## amorphous SiO2–HfO2 dielectric stack incorporating a layer of Mo–Dy–O with cation fractions of 75% Mo and 25% Dy
ML-r²SCAN results
remark: a learned potential made the glass; this method failed a lab check; the HfO2 is largely crystalline
threshold shift: -0.240 V